Estimated by a model fitted to DFT

monoclinic HfO<sub>2</sub>, complex formed by a Cu interstitial and Hf-site W by surrogate HSE06 => binding energy (positive if they attract) (W_Hf(-1) + Cu_i(+1) → W_Hf–Cu_i(0)) 0.87 eV